According to ML-DFT-r2SCAN, amorphous SiO2/HfO2 with an oxide layer of 50% Ce and 50% Sr (remark: a learned potential made the glass; this method failed a lab check; the HfO2 is largely crystalline) has a Vt shift of -0.732 V.